A fitted model's guesses for possibly hypothetical materials.

| Crystal | Space group | Theory | Remark | Result |
|---|---|---|---|---|
| Sn/GaSb0.1875As0.8125 heterojunction (substrate: Si(001)) | - | ML-HSE06+SOC | this method failed a lab check | CBO (second layer relative to the first layer) 0.12 eV |
| SiGe(001)–Ti interface | - | ML-r²SCAN with HSE06 band edges | this method failed a lab check | Φ_Bn 0.46 eV |
| Hf5O2 | C2/c | ML-PBEsol | - | resistivity ρ at 300 K 70 μΩ cm |
| F6Rb2W | P-3m1 | ML-r²SCAN+U | - | predicted band gap 2.22 eV |
| GeO4Y | Pbcn | ML-r²SCAN+U | - | electron effective mass 2.9 m_e |
| Zn0.1875Mg0.8125Se0.6875Te0.3125/Al0.375Ga0.625As0.5625Sb0.4375 heterojunction (substrate: GaAs(001)) | - | ML-HSE06+SOC | this method failed a lab check | VBO (first layer relative to the second layer) -1.26 eV |
| MoSi2-type OsAl2(001)/hexagonal MoS2(0001) | - | ML-r²SCAN+rVV10 | this method failed a lab check | work of separation W_sep 1.07 J m-2 |
| melt-quenched amorphous silicon zirconium oxynitride (Zr/(Si+Zr) = 0.1, N/(N+O) = 0.59) | - | ML-r²SCAN+rVV10 | a learned potential made the glass | E 173 GPa |